The numbers that follow are not calculations or measurements: all are machine-learned estimates of what the specified method would give. Some random noise has been added.

Entry for the complex formed by a H interstitial and a Ni interstitial in diamond cubic silicon: ML-predicted HSE06 binding energy (neutral defects, energy cost of separating the pair) = 1.01 eV.
At the ML-predicted r²SCAN+rVV10 level, the relaxed work of separation for ZnO(11-20) covered first with 1.3e15 atoms/cm² of O and then with Pd(111) (remark: this method failed a lab check: a work of adhesion's change between two substrates) is 1.2 J m⁻².
Applied to Ga substituting for Si located at the SiGe(100)/Sc3CoC4 boundary (remark: an idealized interface), ML-predicted r2SCAN gives the segregation energy per dopant atom as -0.9 eV.
We consider Pd in an interstitial position complexed with Fe in an interstitial position (Pd_{i}–Fe_{i}) in diamond cubic silicon (Fd-3m, No. 227), for which the ML-predicted HSE06 binding energy E_b (positive means attraction) for neutral defects is about 1.1 eV.
Entry for the Se–Mn complex (SeGe–MnSi) in zinc-blende SiGe (modeled as an ordered alloy): ML-predicted HSE06 complex binding energy (neutral defects, positive = bound) = 2.3 eV.
In ML-predicted r2SCAN, the dopant segregation energy associated with PdGe (MnP type) on Si(100) with Se at a site normally held by Si at the interface (remark: an idealized interface) is -1.91 eV.
System: Se substituting for Si sitting between the ScNi2Ga (relaxed from COD 1523490) film and the Si(110) surface (remark: an idealized interface); functional: ML-predicted r2SCAN; bulk-to-interface segregation energy: about -1.97 eV.
What does ML-predicted r2SCAN give for the impurity-modified work of separation of the Bi(0001)/Mo-terminated SrMoO3(001) stack with 2.7 atoms/nm² of O between the layers (remark: not checked against measurements)? 0.14 J m⁻².
Here the binding energy of the complex (neutral defects, positive = bound) for the O–H complex (Oᵢ–Hᵢ) in boron nitride (F4̄3m) is given by ML-predicted HSE06 as 4.56 eV.
[ML-predicted HSE06] The binding energy (neutral pair from neutral constituents, positive = bound) for a pair made of Cu at the Si position and a W interstitial in zirconium silicate (ZrSiO4) (I41/amd) is 7.85 eV.
The ML-predicted r2SCAN number for the best-site segregation energy of the B-on-Si substitution at the interface of Si(111) with an overlayer of ReSi (remark: an idealized interface) is about -0.10 eV.
